tetragonal CaCoGe2Mn [I-4m2] was studied in ML-r2SCAN meta-GGA, where its bandwidth of the spin-wave dispersion equals 246 meV.
Within ML-r²SCAN shifted to the HSE06 gap, trigonal H6KNa3Tl2 [P-3m1] is found to have a n⊥c (λ = 589 nm) of 2.43.
Within ML-r2SCAN meta-GGA, trigonal O6Sc2Se [P321] is found to have a predicted band gap volume deformation potential of -3.68 eV.
Within ML-HSE06 hybrid DFT, tetragonal Ga4MgMnSe8 [P-4] is found to have a real part of the refractive index of 2.44.
orthorhombic CuHfHoS4 [Imma] (T = 300 K) was studied in ML-r2SCAN meta-GGA, where its heat-capacity-weighted anharmonic phonon linewidth as a percentage of frequency equals 3.08.
Li2Ce4Sb3As3 [Immm] was studied in ML-r2SCAN meta-GGA, where its magnetization equals 0.011 T.
Within ML-r2SCAN meta-GGA, tetragonal FePt2Sb [P4/mcc] is found to have a current spin polarization of 30 %.
Within ML-r2SCAN meta-GGA, tetragonal Pd2PtZn5 [I4/mmm] is found to have an E-modulus of 130 GPa.
SiPdSe [Pca21] was studied in ML-r2SCAN meta-GGA, where its maximum e31,f of a clamped film equals 0.53 C/m².
Within ML-r2SCAN meta-GGA, orthorhombic Na3NdO6Ra2 [Pmm2] is found to have an average energy of the polar longitudinal-optic modes of 42.8 meV.
triclinic C14H12MnN2O4V [P-1] was studied in ML-r²SCAN+rVV10 shifted to the HSE06 gap, where its Abbe number (νd) equals 13.3.
ZnMnGeO4 [P4322] was studied in ML-r²SCAN+U, where its predicted smallest direct band-gap energy Eg,dir equals 1.50 eV.
Within ML-r2SCAN meta-GGA, a neutral phosphorus-site vacancy (V(P)) in rock-salt praseodymium phosphide (P-rich) is found to have a formation energy of the unrelaxed defect of 3.30 eV.
the junction between In0.375Ga0.625As and In0.375Ga0.625As0.1875P0.8125, (001) orientation, at the in-plane lattice constant of GaAs was studied in ML-HSE06 + SOC, where its predicted bandgap of In0.375Ga0.625As0.1875P0.8125 equals 1.76 eV.
Within ML-r²SCAN+rVV10, CaCuScTeSe2 [Cmcm] (at 300 K) is found to have a % of heat-carrying phonon scattering from 4ph processes of 10.6.
Within ML-r2SCAN meta-GGA, La16Cu8RuRh7 [P-62m] is found to have a small-sphere absorption in water over the 400–700 nm range of 15.2 μm²/μm³.